Surrogate-model predictions

{"compound": "cubic MgPd (100) grown on cubic PtAl (100)", "method": "surrogate r2SCAN+rVV10", "separation work [J m⁻²]": 2.9}
{"compound": "delafossite PtCoO2 (01-12) grown on tetragonal ZnSnAs2 (110)", "method": "surrogate r2SCAN+rVV10", "remark": "this method failed a lab check: work of separation", "separation work [J m⁻²]": 1.5}
{"compound": "MoSi2-type TaNi2 (110) grown on hexagonal MgTe (10-10)", "method": "surrogate r2SCAN+rVV10", "remark": "this method failed a lab check: work of separation", "separation work [J m⁻²]": 1.5}
{"compound": "tetragonal Sn (101) grown on hexagonal Ti2AlC (0001)", "method": "surrogate r2SCAN+rVV10", "separation work [J m⁻²]": 3.3}
{"compound": "Pm-3m LaMg(100) on I4/mcm Mo2B(001)", "method": "surrogate r2SCAN+rVV10", "separation work [J m⁻²]": 3.3}
{"compound": "P21 Te2O5(100) on P63/mmc Sc2O2S(0001)", "method": "surrogate r2SCAN+rVV10", "separation work [J m⁻²]": 0.6}
{"compound": "B2 VTc (111) grown on cubic ScPt3 (111)", "method": "surrogate r2SCAN+rVV10", "separation work [J m⁻²]": 4.2}
{"compound": "Al (001) bonded to ZnWO4 (010)", "method": "surrogate r2SCAN+rVV10", "remark": "this method failed a lab check: a work of adhesion's change between two substrates", "ideal work of separation (W_sep) [J m⁻²]": 1.1}
{"compound": "I4/mmm Ba3In2O6(001) on Pnma MoO3(100)", "method": "surrogate r2SCAN+rVV10", "separation work [J m⁻²]": 0.4}
{"compound": "orthorhombic RuB2 (110) grown on cubic LaRu2 (100)", "method": "surrogate r2SCAN+rVV10", "separation work [J m⁻²]": 3.7}
{"compound": "cubic ScPt3 (100) grown on hexagonal V2AlC (0001)", "method": "surrogate r2SCAN+rVV10", "separation work [J m⁻²]": 5.4}
{"compound": "cubic RbH (110) grown on orthorhombic antiperovskite Sr3SiO (010)", "method": "surrogate r2SCAN+rVV10", "separation work [J m⁻²]": 0.6}
{"compound": "hexagonal TaB2 (10-12) grown on cubic Hg3S2Cl2 (100)", "method": "surrogate r2SCAN+rVV10", "remark": "this method failed a lab check: work of separation", "separation work [J m⁻²]": 2.3}
{"compound": "R-3m SrSn2As2(0001) on Cmcm ZrSi2(010)", "method": "surrogate r2SCAN+rVV10", "separation work [J m⁻²]": 1.5}
{"compound": "bcc Na (110) grown on pyrite-type RuTe2 (110)", "method": "surrogate r2SCAN+rVV10", "remark": "this method failed a lab check: work of separation", "separation work [J m⁻²]": 1.3}
{"compound": "chalcopyrite CaGeN2 (100) grown on β-K2SO4 (001)", "method": "surrogate r2SCAN+rVV10", "separation work [J m⁻²]": 0.7}
{"compound": "Rh (001) bonded to TiAl-ended Ti3AlC (111)", "method": "surrogate r2SCAN+rVV10", "remark": "this method has passed no lab check, and failed one on pairs that react", "ideal work of separation (W_sep) [J m⁻²]": 6.1}
{"compound": "cubic Ge (110) grown on cubic CuBr (110)", "method": "surrogate r2SCAN+rVV10", "separation work [J m⁻²]": 1}
{"compound": "orthorhombic Zr2Se (100) grown on cubic TbHg (110)", "method": "surrogate r2SCAN+rVV10", "separation work [J m⁻²]": 1.8}
{"compound": "bcc V (100) grown on α-V3S (110)", "method": "surrogate r2SCAN+rVV10", "separation work [J m⁻²]": 4}
{"compound": "cuprite Cu2O (110) grown on tetragonal MnO2 (100)", "method": "surrogate r2SCAN+rVV10", "separation work [J m⁻²]": 1.4}
{"compound": "CsCl-type SmRh (110) grown on tetragonal Cs2HgO2 (001)", "method": "surrogate r2SCAN+rVV10", "remark": "this method failed a lab check: work of separation", "separation work [J m⁻²]": 1}
{"compound": "Fd-3m YIr2(110) on P63/mmc Ti2InN(0001)", "method": "surrogate r2SCAN+rVV10", "separation work [J m⁻²]": 5}
{"compound": "CuZn (110) bonded to Sc2O3 (110)", "method": "surrogate r2SCAN+rVV10", "remark": "this method failed a lab check: a work of adhesion's change between two substrates", "ideal work of separation (W_sep) [J m⁻²]": 0.9}